crystal, space group, case, method, frequency below which heat is carried (50%) [cm-1]
ZrCuRbSe2S, #63, at 300 K, ML-DFT-r2SCAN, 48.9